Surrogate-model predictions (not calculations)

Calculations on ZnS0.125Se0.875/In0.9375Ga0.0625As0.625P0.375 (substrate: ZnSe(001)) with ML-HSE06+SOC (remark: this method failed a lab check) yield an electron barrier from the first layer into the second of -0.62 eV.
Calculations on Si0.09375Ge0.90625/Al0.5Ga0.5As (substrate: GaAs(001)) with ML-HSE06+SOC (remark: this method failed a lab check) yield an electron barrier from the first layer into the second of 0.28 eV.
With ML-HSE06+SOC, we obtain for GaAs0.875P0.125/Si0.8125Ge0.1875 on GaAs(110) (remark: this method failed a lab check) an electron barrier from the first layer into the second of -0.36 eV.
With ML-HSE06+SOC, we obtain for In0.5625Ga0.4375P/Al0.5Ga0.5As0.75Sb0.25 (substrate: AlAs(001)) (remark: this method failed a lab check) an electron barrier from the first layer into the second of 0.25 eV.
With ML-HSE06+SOC, we obtain for In0.6875Al0.3125P/Al0.4375Ga0.5625As0.8125Sb0.1875 (substrate: GaAs(001)) (remark: this method failed a lab check) an electron barrier from the first layer into the second of 0.09 eV.
With ML-HSE06+SOC, we obtain for In0.0625Al0.125Ga0.8125N/In0.1875Al0.1875Ga0.625N (substrate: In0.1Ga0.9N(0001)) (remark: this method failed a lab check) an electron barrier from the first layer into the second of -0.24 eV.
Calculations on In0.0625Al0.125Ga0.8125As0.75P0.25/In0.8125Al0.1875As0.8125Sb0.1875 on Al0.875Ga0.125Sb(001) with ML-HSE06+SOC (remark: this method failed a lab check) yield an electron barrier from the first layer into the second of -0.03 eV.
With ML-HSE06+SOC, we obtain for In0.6875Al0.25Ga0.0625As/In0.3125Ga0.6875As0.9375P0.0625 (substrate: GaAs(110)) (remark: this method failed a lab check) an electron barrier from the first layer into the second of 0.01 eV.
Calculations on MgSe0.6875Te0.3125/CdS0.625Te0.375 (substrate: MgSe0.6875Te0.3125(001)) with ML-HSE06+SOC (remark: this method failed a lab check) yield an electron barrier from the first layer into the second of -1.14 eV.
With ML-HSE06+SOC, we obtain for In0.625Ga0.375As0.5625P0.4375/Hg0.375Zn0.625S0.5Te0.5 (substrate: GaAs(001)) (remark: this method failed a lab check) an electron barrier from the first layer into the second of 0.00 eV.
With ML-HSE06+SOC, we obtain for In0.3125Al0.6875N/In0.25Ga0.75N (substrate: Al0.0625Ga0.9375N(0001)) (remark: this method failed a lab check) an electron barrier from the first layer into the second of -0.46 eV.
Calculations on CdSe0.125Te0.875/MgS0.5Te0.5 (substrate: MgSe0.1875Te0.8125(110)) with ML-HSE06+SOC (remark: this method failed a lab check) yield an electron barrier from the first layer into the second of 0.55 eV.
With ML-HSE06+SOC, we obtain for Hg0.125Cd0.875Te/CdS0.125Se0.25Te0.625 (substrate: CdTe(001)) (remark: this method failed a lab check) an electron barrier from the first layer into the second of -0.15 eV.
With ML-HSE06+SOC, we obtain for In0.4375Ga0.5625As/In0.1875Ga0.8125As0.6875Sb0.3125 (substrate: In0.375Ga0.625As(001)) (remark: this method failed a lab check) an electron barrier from the first layer into the second of 0.22 eV.
With ML-HSE06+SOC, we obtain for In0.5Al0.5As/In0.125Ga0.875As (substrate: InP0.9375Sb0.0625(110)) (remark: this method failed a lab check) an electron barrier from the first layer into the second of -0.55 eV.
With ML-HSE06+SOC, we obtain for ZnSe0.4375Te0.5625/Al0.4375Ga0.5625As0.25Sb0.75 on AlAs0.25Sb0.75(001) (remark: this method failed a lab check) an electron barrier from the first layer into the second of 0.09 eV.
Calculations on indium phosphide/GaP0.8125As0.1875 (substrate: InP(001)) with ML-HSE06+SOC (remark: this method failed a lab check) yield an electron barrier from the first layer into the second of 0.04 eV.
Calculations on Al0.8125Ga0.1875P/GaP on GaAs(001) with ML-HSE06+SOC (remark: this method failed a lab check) yield an electron barrier from the first layer into the second of 0.24 eV.
Calculations on In0.6875Al0.3125As/AlAs0.25Sb0.75 (substrate: InP(001)) with ML-HSE06+SOC (remark: this method failed a lab check) yield an electron barrier from the first layer into the second of 0.64 eV.
Calculations on Al0.75Ga0.25Sb/In0.125Ga0.875Sb (substrate: Zn0.5Cd0.5Se(001)) with ML-HSE06+SOC (remark: this method failed a lab check) yield an electron barrier from the first layer into the second of -0.09 eV.
With ML-HSE06+SOC, we obtain for In0.625Al0.375As0.375P0.625/GaAs0.5625P0.4375 on InAs(001) (remark: this method failed a lab check) an electron barrier from the first layer into the second of -0.31 eV.
With ML-HSE06+SOC, we obtain for Al0.0625Ga0.9375As/In0.875Al0.125P (substrate: GaAs(001)) (remark: this method failed a lab check) an electron barrier from the first layer into the second of -0.01 eV.
With ML-HSE06+SOC, we obtain for In0.625Al0.375As0.6875P0.3125/In0.625Ga0.375As (substrate: GaSb(001)) (remark: this method failed a lab check) an electron barrier from the first layer into the second of -0.56 eV.
With ML-HSE06+SOC, we obtain for GaAs0.9375P0.0625/ZnSe0.4375Te0.5625 (substrate: GaP(110)) (remark: this method failed a lab check) an electron barrier from the first layer into the second of 0.01 eV.